Machine-learning estimates, not calculations

crystal; system; functional; result
diamond-cubic Ge; complex formed by B on a lattice site and F on a lattice site; surrogate HSE06; binding energy (positive if they attract) (B_Ge(-1) + F_Ge(0) → B_Ge–F_Ge(-1)) 0.23 eV
zinc-blende SiGe; complex formed by a Ga substitutional on Si and a N substitutional on Ge, ordered alloy; estimated HSE06; binding energy (positive if they attract) (Ga_Si(-1) + N_Ge(+1) → Ga_Si–N_Ge(0)) 1.04 eV